Predictions of a model fitted to DFT:

When tetragonal Cr₄CuF₅ (I4/m, #87) is calculated with ML-r²SCAN, the shear modulus is 24.0 GPa.
We ran ML-r2SCAN+rVV10 on an Ir(001) coating on Ti-terminated 312 MAX-structured Ti₃AlC₂(0001) (remark: this method failed a lab check) and found that its work of separation is 6.53 J/m².
When the (112̄) surface of monoclinic MnSiAg₃O₈ (C2/c, #15) is calculated with ML-r²SCAN, the work function is 6.50 eV.
We ran ML-r²SCAN on NbN on CdS(10-10) and found that its interface energy is 0.09 J/m².
We ran ML-r2SCAN+rVV10 on orthorhombic Ga₂SiS₅ (Imm2, #44) and found that its mean electron effective mass is 0.42 m_e.
When ZrTi3FeBi2 (Im-3m) is calculated with ML-r²SCAN, the plasma frequency is 2.09 eV.
We ran ML-r2SCAN+rVV10 on ZrSiS/single-layer WS₂ and found that its unrelaxed work of separation is 0.30 J/m².
We ran an ML model of the study of adsorption in HSE06+D4 (starting from r2SCAN's structures) on the (112̄2) surface of hexagonal Th₂CoGe₃ (P6/mmm, #191) and found that its adsorption energy of HCOO by HSE06+D4 is -3.34 eV.